compound	theory	remark	valence band offset ΔE_v (positive if lower in the second layer) [eV]
junction between β-Ga2O3 and β-(Al0.625Ga0.375)2O3 (substrate: β-Al0.5In0.25Ga1.25O3(−201))	an ML model of a dielectric-dependent hybrid + SOC	this method failed a lab check	0.26
junction between β-Al0.75In0.5Ga0.75O3 and β-Al0.25In0.5Ga1.25O3 (substrate: β-Al0.25In0.5Ga1.25O3(−201))	an ML model of a dielectric-dependent hybrid + SOC	this method failed a lab check	-0.09
junction between Ca0.5Pb0.5Zr0.5Sn0.5O3 and LaAl0.75Sc0.25O3 (substrate: NaNbO3(001))	an ML model of a dielectric-dependent hybrid + SOC	this method failed a lab check	1.05
junction between LaScO3 and AgSbO3 (substrate: La0.5Y0.5Ga0.25Sc0.75O3(001))	an ML model of a dielectric-dependent hybrid + SOC	this method failed a lab check	-0.69